Surrogate-model predictions

TaB(111)/TiN(100) interface / estimated r²SCAN+rVV10 / work of separation per unit area: 2.25 J/m²
Pd3Te2(110)/GaAs(111)A interface / estimated r²SCAN+rVV10 (remark: this method failed a lab check: work of separation) / work of separation per unit area: 1.62 J/m²
Rh(111)/Nb6C5(021) interface / estimated r²SCAN+rVV10 / work of separation per unit area: 3.99 J/m²
Re(0001) on Si3N4(10−10) (α-silicon nitride structure) / estimated r²SCAN+rVV10 (remark: this method failed its lab check) / interface separation energy: 2.72 J/m²
P42/mnm CrO2(110) on Fm-3m Al(110) / estimated r²SCAN+rVV10 / work of separation per unit area: 3.21 J/m²
PtCoO2(01-12)/NiGe(101) interface / estimated r²SCAN+rVV10 / work of separation per unit area: 2.45 J/m²
MoP(10-10)/Mo3Si(100) interface / estimated r²SCAN+rVV10 / work of separation per unit area: 3.65 J/m²
P63/mmc Ti2GaN(0001) on F-43m InP(110) / estimated r²SCAN+rVV10 (remark: this method failed a lab check: work of separation) / work of separation per unit area: 3.04 J/m²
Nb3Te(111)/CuAl2(211) interface / estimated r²SCAN+rVV10 / work of separation per unit area: 3.59 J/m²
Pt2Ge(11-21)/Zr(10-11) interface / estimated r²SCAN+rVV10 / work of separation per unit area: 4.4 J/m²
Ag(110)/Ti(0001) interface / estimated r²SCAN+rVV10 / work of separation per unit area: 2.92 J/m²
Ac(111)/Cu6Sn5(100) interface / estimated r²SCAN+rVV10 / work of separation per unit area: 2.1 J/m²